To the reader: each result here is what a machine-learned model estimates the named functional would give, not a calculation or measurement. Some random noise has been added.

For the C-on-Ge substitution located at the germanium (110)/Zr3Si2 boundary (remark: an idealized interface), ML-r2SCAN gives the interface segregation energy (referenced to the dopant inside the semiconductor, negative if the best interface site attracts it) as -1.5 eV.
For a complex of the Zn interstitial and Ru substituting for Si in zincblende Si0.5Ge0.5 (modeled as an ordered alloy), ML-HSE06 gives the binding energy (positive if they attract) (between neutral defects) as 2.1 eV.
With exchange and correlation described by ML-r2SCAN, the relaxed film-substrate work of separation for gold (001)/hafnium oxide (111) (baddeleyite structure) with 9.2e14 Al atoms per square centimetre between film and substrate (remark: not checked against measurements) is 0.8 J/m2.
If you need the work of adhesion (energy per area to part the interface into relaxed surfaces, leaving the impurity where the energy is lower) for the hafnium (0001)-on-Hf-terminated hafnium diboride (0001) (aluminium diboride type) interface carrying C at 11.8 atoms per nm² (remark: not checked against measurements), ML-r2SCAN gives 5.1 J/m2.
We consider tin (100) bonded to tungsten disilicide (001) (molybdenum disilicide type) with H at 1/3 monolayer coverage in between (remark: this method has passed no lab check, and failed one on pairs that react), for which the ML-r2SCAN+rVV10 work of separation is 1.7 J/m2.
With ML-r2SCAN, the interface segregation energy for an interface between Ti2Pd and germanium (110) containing an extra Mn atom between lattice sites (remark: an idealized interface) is about -3.5 eV.
With the ML-HSE06 functional, the binding energy (positive if they attract) (between neutral defects) for an interstitial Zr atom complexed with an interstitial Fe atom in anatase (titanium(IV) oxide) works out to 0.0 eV.
ML-HSE06 binding energy of the complex for neutral defects (positive means attraction) for the Nb–B complex (Nb_i–B_Ge) in zinc-blende SiGe (F-43m, cubic, an ordered alloy): 1.42 eV.
Density functional theory with ML-HSE06 puts the Eb (positive if bound) for neutral pair from neutral constituents for a complex of a cobalt atom occupying a gallium lattice site and a tantalum atom occupying an indium lattice site in CuAu-I ordered InGaAs₂ (P4̄m2, tetragonal, ordered arrangement of the alloy atoms) at 0.5 eV.
ML-HSE06 | diamond-cubic Ge (Fd-3m) containing a single C interstitial attached to the dopant-decorated vacancy C4V | trapping energy (energy released when the neutral cluster binds one more neutral interstitial) | 3.84 eV
The entry for the Al3Sc (111)/Ti-terminated titanium diboride (0001) (aluminium diboride type) interface with 3.9 Si atoms per square nanometre (remark: not checked against measurements) records the ML-r2SCAN separation energy per unit area (after relaxation, impurity kept on the side that minimizes the energy) as about 3.1 J/m2.
The ML-r2SCAN data give the best-site segregation energy for an interstitial Mo atom at the interface of rhodium silicide on silicon (110) (remark: an idealized interface) as -2.27 eV.
In the case of a single Te atom replacing Ge at the interface that germanium (110) forms with hafnium monosilicide (FeB type) (remark: an idealized interface), the interface segregation energy (lowest-energy interface site minus semiconductor bulk site) from ML-r2SCAN is -2.4 eV.
Checked the ML-HSE06 sequential binding energy (energy with which the preformed neutral cluster holds one further neutral interstitial) for the Al2V cluster in diamond-cubic germanium after capturing interstitial S and got 4.59 eV.
